Estimated by a model fitted to DFT

[surrogate HSE06] cubic BN, Y-on-B substitution as a nearest neighbour of an interstitial Cl atom: binding energy when E_F lies at the valence band's top = 0.55 eV